These calculated values have been blurred a little, so none is exact.

According to approximate HSE06, the complex binding energy for neutral pair from neutral constituents (positive = bound) for tin on the indium site paired with hafnium on the indium site in bixbyite diindium trioxide (Ia-3) equals -0.41 eV.
Turning to Fe on Ga's site next to S on O's site in beta-Ga2O3 (C2/m), the approximate PBE0 complex binding energy for Fe_Ga^{×} + S_O^{×} ⇌ (Fe_Ga-S_O)^{×} (positive = bound) amounts to 0.37 eV.
The approximate r2SCAN number for the per-defect segregation energy of the Σ19(116) GB of Mo with S_i (site 1) + S_i (site 3) is -3.16 eV.
Note on tetragonal TiAl(001) on an orthorhombic BiInO3(100) substrate (remark: this method failed a lab check: a barrier's change between two metals on one substrate): electron injection barrier with approximate r2SCAN+rVV10 with HSE06 band edges is about 1.4 eV.
Within approximate HSE06, the Em in the (0 0 1) plane for Mn_i diffusion in tungsten(IV) sulfide (WS2) (P63/mmc, bulk 2H, q = +2, unpaired electrons: 5) comes to 0.67 eV.
For the segregation energy from bulk Ge of interfacial F_i in GaAs/Ge(001) (1.55·10¹⁴ at./cm²), approximate r2SCAN yields about -0.6 eV.
For Zr on Al's site next to interstitial N in wurtzite AlN (P63mc), the complex binding energy for neutral pair from neutral constituents (positive = bound) expected from approximate HSE06 is about 3.6 eV.
Modelling substitutional Bi on the Ge site at the GaAs/Ge(110) interface (1.46·10¹⁴ at./cm²) with approximate HSE06, one finds that the segregation energy from bulk Ge is -0.1 eV.
[approximate r2SCAN] The unrelaxed W_sep for a crystalline Ir electrode on amorphous ZrO2, with 4.5 O/nm² at the interface (remark: a learned potential made the glass) is 2.34 J m⁻².
At the approximate r2SCAN+rVV10 with HSE06 band edges level, the conduction band discontinuity ΔEc (positive if higher in WTeSe) for WTeSe/MoxW1−xSe2 (x = 0.25) bilayer is -0.54 eV.
Note that the approximate r2SCAN+rVV10 with HSE06 band edges conduction band discontinuity ΔEc (positive if higher in BiOBr) for BiOBr on BiTeCl is 0.8 eV.
For reference, the approximate r2SCAN complex binding energy for Ge_Si^{×} + Zn_Si′ ⇌ (Ge_Si-Zn_Si)′ (positive = bound) for a substitutional zinc atom paired with a substitutional germanium atom in c-elemental silicon is about 0.2 eV.
